Surrogate-model predictions

According to estimated r²SCAN+rVV10, P63/mmc VP(10-10) on Pm-3m HfRu(110) has a separation work of 3.5 J/m^2.
At the estimated r²SCAN+rVV10 level, tetragonal TaMoN(001) deposited on tetragonal Ni2B(211) shows a separation work of 2.5 J/m^2.
At the estimated r²SCAN+rVV10 level, trigonal SrGeTeO6(11-20) deposited on orthorhombic InGaN2(100) [wurtzite (11-20)] shows a separation work of 1.6 J/m^2.
According to estimated r²SCAN+rVV10, TiSi2(010) [Cmcm] deposited on bcc Ta(110) has a separation work of 4.8 J/m^2.
At the estimated r²SCAN+rVV10 level, P6/mmm TaB2(10-12) on Fd-3m LaMg2(100) shows a separation work of 3.4 J/m^2.
At the estimated r²SCAN+rVV10 level, P-421c Pd4Se(110) on R-3m Ti5Al2C3(0001) shows a separation work of 5.1 J/m^2.
At the estimated r²SCAN+rVV10 level, Pnnm PtGe2(110) on Pm-3m YPd3(100) shows a separation work of 3.2 J/m^2.
At the estimated r²SCAN+rVV10 level, Im-3m Ra(110) on Pm-3m LuMg(111) shows a separation work of 1 J/m^2.